| Formula | Symmetry | Method | Mean linear CTE at 300 K [ppm/K] |
|---|---|---|---|
| cubic SnMnNi2 | Fm-3m | ML-r2SCAN | 15.3 |